{"formula": "BaNa5NdMo4O17", "sg": "I4_1/a", "xc": "ML-r²SCAN shifted to the HSE06 gap", "ideal solar cell efficiency η (thickness L = 0.5 μm, direct absorption) [%]": 0.1}
{"formula": "CuAl4O7", "sg": "C2/c", "xc": "ML-r²SCAN shifted to the HSE06 gap", "ideal solar cell efficiency η (thickness L = 0.5 μm, direct absorption) [%]": 0.0}
{"formula": "Na5Ce3MnHS11", "sg": "Cc", "xc": "ML-r²SCAN shifted to the HSE06 gap", "ideal solar cell efficiency η (thickness L = 0.5 μm, direct absorption) [%]": 29.1}
{"formula": "Cs4O5F3", "sg": "P1", "xc": "ML-r²SCAN+U shifted to the HSE06 gap", "ideal solar cell efficiency η (thickness L = 0.5 μm, direct absorption) [%]": 8.1}
{"formula": "Sr2ZrSeS5", "sg": "Cmc2_1", "xc": "ML-r²SCAN shifted to the HSE06 gap", "ideal solar cell efficiency η (thickness L = 0.5 μm, direct absorption) [%]": 19.1}
{"formula": "Mg2AuO2Cl", "sg": "R-3m", "xc": "ML-r²SCAN shifted to the HSE06 gap", "ideal solar cell efficiency η (thickness L = 0.5 μm, direct absorption) [%]": 1.1}
{"formula": "RaCoH5", "sg": "Pnma", "xc": "ML-r²SCAN shifted to the HSE06 gap", "ideal solar cell efficiency η (thickness L = 0.5 μm, direct absorption) [%]": 1.8}
{"formula": "Ca2CdSb2", "sg": "Pnma", "xc": "ML-r²SCAN+rVV10 shifted to the HSE06 gap", "ideal solar cell efficiency η (thickness L = 0.5 μm, direct absorption) [%]": 17.1}